Estimated by a model fitted to DFT

wurtzite GaN, V_Ga defect next to interstitial Cl / estimated HSE06 (remark: shallow levels aren't counted) / 0/-1 ionization level above the VBM 1.45 eV
bixbyite In2O3, molybdenum replacing an indium atom paired with phosphorus substituting for oxygen / ML-HSE06 (remark: shallow levels aren't counted) / transition level above valence band (+7/+5) 0.72 eV
alpha-Al2O3, La-on-Al substitution and one Be atom in an interstitial position side by side / estimated HSE06 (remark: shallow levels aren't counted) / transition level above valence band (-1/-2) 8.1 eV
diamond, nearest-neighbour pair of Ru occupying one C site and an interstitial Co atom / estimated HSE06 (remark: shallow levels aren't counted) / position of the 0/-1 level above the VBM 4.23 eV